{"formula": "C15H15IN2O4", "sg": "Cc", "xc": "ML-r2SCAN+rVV10", "universal anisotropy index": 3.1}
{"formula": "Pt6AuPd", "sg": "Pm-3", "xc": "ML-r2SCAN", "universal anisotropy index": 0.39}
{"formula": "Y2Ga4Sc3", "sg": "Cmce", "xc": "ML-r2SCAN", "universal anisotropy index": 0.261}
{"formula": "TiCo4Cu", "sg": "F-43m", "xc": "ML-r2SCAN", "universal anisotropy index": 0.87}
{"formula": "Ba2Al9V9Pt2Rh2", "sg": "P31m", "xc": "ML-r2SCAN", "universal anisotropy index": 0.76}
{"formula": "Mn2HfAl", "sg": "Fm-3m", "xc": "ML-r2SCAN", "universal anisotropy index": 1.31}
{"formula": "Ti5RhBa4", "sg": "P4/mmm", "xc": "ML-r2SCAN", "universal anisotropy index": 1.30}
{"formula": "HfZr5C6", "sg": "C2/m", "xc": "ML-r2SCAN", "universal anisotropy index": 0.0136}
{"formula": "IrAg2Sn4", "sg": "C2/m", "xc": "ML-r2SCAN", "universal anisotropy index": 1.16}
{"formula": "BaSrCa2Zn", "sg": "P4/mmm", "xc": "ML-r2SCAN", "universal anisotropy index": 0.32}
{"formula": "GeAu3Al", "sg": "Cmcm", "xc": "ML-r2SCAN", "universal anisotropy index": 3.0}
{"formula": "HoRuO3", "sg": "Pm-3m", "xc": "ML-r2SCAN", "universal anisotropy index": 2.31}
{"formula": "MgHf2Rh2", "sg": "P4/mbm", "xc": "ML-r2SCAN", "universal anisotropy index": 0.74}
{"formula": "Ba14Ag7RuAu7O32", "sg": "Pbcn", "xc": "ML-r2SCAN", "universal anisotropy index": 0.42}
{"formula": "Hg2MnHfS4", "sg": "I-42m", "xc": "ML-r2SCAN", "universal anisotropy index": 2.63}
{"formula": "MnPdGa", "sg": "Pmm2", "xc": "ML-r2SCAN", "universal anisotropy index": 1.88}
{"formula": "Y4ZnIn3", "sg": "P4/mmm", "xc": "ML-r2SCAN", "universal anisotropy index": 2.44}
{"formula": "Sr2TiV2Ga7Ir10", "sg": "P4/mmm", "xc": "ML-r2SCAN", "universal anisotropy index": 0.55}
{"formula": "Na2CrH9C7Cl2O3", "sg": "P-1", "xc": "ML-r2SCAN+rVV10", "universal anisotropy index": 2.37}
{"formula": "AcMo6Se8", "sg": "R-3", "xc": "ML-r2SCAN", "universal anisotropy index": 1.08}
{"formula": "Ca2Ir2InAl3", "sg": "Cm", "xc": "ML-r2SCAN", "universal anisotropy index": 1.31}
{"formula": "ZrScSn", "sg": "Pnma", "xc": "ML-r2SCAN", "universal anisotropy index": 0.97}
{"formula": "Ti4FeCo3Si7", "sg": "I4/mmm", "xc": "ML-r2SCAN", "universal anisotropy index": 0.044}
{"formula": "La2Tb4InSn3", "sg": "P-4m2", "xc": "ML-r2SCAN", "universal anisotropy index": 0.61}
{"formula": "Sr15AcBiHf15O48", "sg": "P1", "xc": "ML-r2SCAN", "universal anisotropy index": 0.073}
{"formula": "CaLaCu2Ir2", "sg": "P-3m1", "xc": "ML-r2SCAN", "universal anisotropy index": 1.32}
{"formula": "Sc3Mg2Pd2", "sg": "C2/m", "xc": "ML-r2SCAN", "universal anisotropy index": 1.31}
{"formula": "AlTi4S8", "sg": "F-43m", "xc": "ML-r2SCAN", "universal anisotropy index": 0.198}
{"formula": "La3Y2Al4Zn3Ag12", "sg": "P2/c", "xc": "ML-r2SCAN", "universal anisotropy index": 0.31}
{"formula": "AgAlGe3O8", "sg": "P-1", "xc": "ML-r2SCAN", "universal anisotropy index": 1.98}
{"formula": "VTiSbO6", "sg": "P-31c", "xc": "ML-r2SCAN+U", "universal anisotropy index": 0.278}
{"formula": "BaPt2Sn2", "sg": "P2_1/m", "xc": "ML-r2SCAN", "universal anisotropy index": 0.89}